Estimated by a model fitted to DFT

Q: What does surrogate r2SCAN+rVV10 give for rhombohedral perovskite LaCuO$_{3}$(01$\bar{1}$2)/cubic ScPd$_{3}$(110)?
A: The interface separation energy is 4.26 J/m^2.

Task: estimate the surrogate r2SCAN+rVV10 result for orthorhombic PbO(100)/hexagonal CaIn$_{2}$P$_{2}$(0001).
Answer: interface separation energy 0.52 J/m^2